Neural-network predictions:

With ML-r2SCAN, we obtain for BaAg2SiSe2S2 (P2_1/c) a mean longitudinal polar phonon of 20.1 meV.
Calculations on BaHgP2O7 (P-1) with ML-r2SCAN yield a mean longitudinal polar phonon of 38.4 meV.
With ML-r2SCAN+rVV10 and r2SCAN, we obtain for Ge3H5LiO2 (P21/c) a mean longitudinal polar phonon of 49.8 meV.
With ML-r2SCAN+rVV10 and r2SCAN, we obtain for PtFe2Se4O16 (P-1) a mean longitudinal polar phonon of 60.8 meV.